Estimates, from a fitted model

Table. ML-estimated band gap [electron-volts].
Cd$_{0.1}$Sn$_{0.9}$Se | 0.79
Na2AsH11O8 | 5.49
K0.74Na0.26AsSe2 | 1.93
V$_4$Hg$_5$S$_{15}$ | 1.68
Sc1.94Bi0.06Se3 | 1.36
Na$_2$Sc$_2$S$_6$Ge | 2.56
Al$_2$Ge$_2$Se$_6$S | 2.44
Cs$_2$Zr$_2$CoSe$_6$ | 1.03